These calculated values have been blurred a little, so none is exact.

Approximate r2SCAN puts the segregation energy (from the interior of GaAs) for Sn in place of Al or Ga at the interface of Al0.5Ga0.5As on GaAs(001) (1.56×10¹⁴ per cm²) at about -0.11 eV.
Estimated segregation energy (from the interior of InP) for Zn_Al or Zn_In at the In0.5Al0.5As/InP(001) interface (1.43×10¹⁴ atoms/cm²) (approximate HSE06): about -0.1 eV.
With exchange and correlation described by approximate r2SCAN, the segregation energy (from the interior of Si) for interstitial Li at the Si0.75Ge0.25/Si(001) interface (1.69×10¹⁴ atoms/cm²) (remark: the alloy is an ordered stand-in) is about -0.07 eV.
When As substituting for Ge or Si at the interface between Si0.5Ge0.5 and the Ge(001) substrate (1.55×10¹⁴ atoms/cm²) (remark: the alloy is an ordered stand-in) is treated with approximate r2SCAN, the segregation energy (from the interior of Si0.5Ge0.5) is about 0.1 eV.
The approximate r2SCAN functional places the segregation energy (from the interior of Si0.5Ge0.5) for beryllium substituted for germanium or silicon at the interface of Si0.5Ge0.5 grown on Si(111) (1.95×10¹⁴ atoms/cm²) (remark: the alloy is an ordered stand-in) at 0.0 eV.
If approximate r2SCAN is used for Be substituting for Ge or Si at the Ge/Si(001) heterointerface (0.84×10¹⁴ atoms/cm²), the resulting segregation energy (from the interior of Ge) is about 0.27 eV.
As for substitutional Se on the N site at the In0.25Ga0.75N/GaN(0001) interface (0.95×10¹⁴ atoms/cm²), the segregation energy (from the interior of In0.25Ga0.75N) with approximate r2SCAN comes out at -0.18 eV.
[approximate r2SCAN] The segregation energy (from the interior of Si0.5Ge0.5) for Cl as an interstitial at the interface of Si0.5Ge0.5 on Ge(001) (1.55×10¹⁴ per cm²) (remark: the alloy is an ordered stand-in) is 0.0 eV.
This section concerns indium substituted for germanium or silicon at the interface of Si0.75Ge0.25 grown on Si(001) (0.84×10¹⁴ atoms/cm²) (remark: the alloy is an ordered stand-in), whose segregation energy (from the interior of Si) in approximate r2SCAN is -0.1 eV.
For the segregation energy (from the interior of GaN) for Al0.25Ga0.75N on GaN(0001) with Cu incorporated interstitially at the interface (0.95×10¹⁴ atoms/cm²), the approximate r2SCAN value is -0.1 eV.
In the approximate r2SCAN description of interstitial F at the Ge/Si(110) interface (0.8×10¹⁴ atoms/cm²), the segregation energy (from the interior of Si) is about -0.06 eV.
For reference, the approximate r2SCAN segregation energy (from the interior of Si0.5Ge0.5) for Cl as an interstitial at the interface of Si0.5Ge0.5 on Ge(001) (1.55×10¹⁴ per cm²) (remark: the alloy is an ordered stand-in) is about -0.05 eV.
Within approximate HSE06, the segregation energy (from the interior of In0.5Al0.5As) for Sb in place of As at the interface of In0.5Al0.5As on In0.5Ga0.5As(001) (1.44×10¹⁴ per cm²) comes to -0.1 eV.
